Estimated by a model fitted to DFT

C2/m Hf2Te(100) on P21/m TaS3(10-1) / estimated r²SCAN+rVV10 / work per unit area to separate the interface into two free surfaces: 1.06 J m-2
P4/nmm BiOCl(001) on Pnma ThSe2(100) / estimated r²SCAN+rVV10 / work per unit area to separate the interface into two free surfaces: 0.31 J m-2
Fm-3m Li2S(111) on R-3m KErS2(0001) / estimated r²SCAN+rVV10 / work per unit area to separate the interface into two free surfaces: 0.38 J m-2
Pm-3n Cr3Si(111) on P63/mmc Mg(0001) / estimated r²SCAN+rVV10 / work per unit area to separate the interface into two free surfaces: 2.75 J m-2
Pm-3m HoMg(100) on F-43m GaP(100) / estimated r²SCAN+rVV10 (remark: this method failed a lab check: work of separation) / work per unit area to separate the interface into two free surfaces: 3.51 J m-2
t-ZrO2(100) with a BaZrO3(110) overlayer / estimated r²SCAN+rVV10 / work per unit area to separate the interface into two free surfaces: 1.59 J m-2
P(010) with a ZnSe2(100) overlayer / estimated r²SCAN+rVV10 / work per unit area to separate the interface into two free surfaces: 0.29 J m-2
Pt(111)/NaCl(001) interface / estimated r²SCAN+rVV10 (remark: this method failed a lab check: a work of adhesion's change between two substrates) / reversible work per unit area to separate the interface into two free surfaces: 0.54 J m-2
YRh2(110) with an Ir2Si(100) overlayer / estimated r²SCAN+rVV10 / work per unit area to separate the interface into two free surfaces: 4.44 J m-2
F-43m LuNiSb(100) on Fm-3m NaBr(100) / estimated r²SCAN+rVV10 / work per unit area to separate the interface into two free surfaces: 0.9 J m-2
I-42d SiO2(101) on P-31m Li2ZrF6(10-10) / estimated r²SCAN+rVV10 / work per unit area to separate the interface into two free surfaces: 1.54 J m-2
Pm-3m TmAu(111) on P63/mmc Hf(10-11) / estimated r²SCAN+rVV10 / work per unit area to separate the interface into two free surfaces: 2.99 J m-2